Estimates, from a fitted model

For each compound: ML-estimated workfunction [electron-volts]; ML-estimated atomic volume [Å^3]; ML-estimated Debye temperature Θ_D [kelvin]; ML-estimated compression modulus [GPa]; ML-estimated Young's modulus [GPa]
MgAgCl₃: 5.42 21.6 220 33.3 33
Ho₂Ba₃As₄S₁₆: 4.86 25.5 230 31.5 41
Ge₀.₀₄Co₀.₉₆: 4.86 11.20 440 184 210
GePbS₂: 4.67 23.4 190 40.8 44
rubidium tin tribromide: 4.56 36.4 130 16.0 20
Ti₁.₀₀₄₈V₀.₀₁₀₁S₂: 5.81 19.13 330 45.1 68
cubic B₆Rh (space group Pm3̄m, No. 221): 5.21 7.95 750 217 290
Sc₃Te₄: 4.40 28.0 240 46.3 75